Surrogate-model predictions

compound  theory  remark  result
Pm-3m CoAl(110)/Fm-3m NiO(100)  estimated r²SCAN+rVV10  this method failed a lab check: work of separation  work per unit area to separate the interface into two free surfaces 1.34 J/m²
Pm-3m YMg(100)/P4/mmm BaNb4O6(001)  estimated r²SCAN+rVV10  -  work per unit area to separate the interface into two free surfaces 2.33 J/m²
Fm-3m ScB12(111) on Fd-3m LaNi2(111)  estimated r²SCAN+rVV10  -  work per unit area to separate the interface into two free surfaces 4.52 J/m²
Sc(0001) on a CrB-type YSi(111) substrate  estimated r²SCAN+rVV10  this method has passed no lab check, and failed one on pairs that react  reversible work per unit area to separate the interface into two free surfaces 2.45 J/m²